# ML estimates for known or invented materials

| Formula | Space group | Case | Theory | Remark | Result |
|---|---|---|---|---|---|
| Zr5Zn3 | P63/mcm, hexagonal | interchange of one Zn atom and one Zr atom, charge: 0 | ML-DFT-r2SCAN | - | energy to exchange two nearby atoms 1.37 eV |
| LuBeAsO | P4/nmm, tetragonal | - | ML-DFT-r2SCAN | - | mean lattice thermal conductivity with one isotope of each element at 300 K by the Boltzmann equation in r2SCAN 10.3 W/(m K) |
| Cu5ZnP | P4/mmm, tetragonal | - | ML-r²SCAN+rVV10 | - | energy of formation -0.06 eV/atom |
| α-Pt2Si(100)/trigonal Te(10-10) | - | - | ML-r²SCAN+rVV10 | this method failed a lab check | work of separation 1.29 J/m² |